Machine-learning estimates, not calculations

hexagonal GaN(11-20)/Ba3V2O8(0001) by surrogate r2SCAN+rVV10 => work of separation 0.7 J/m²
TbHg(100)/AuZn(111) by surrogate r2SCAN+rVV10 => work of separation 2.9 J/m²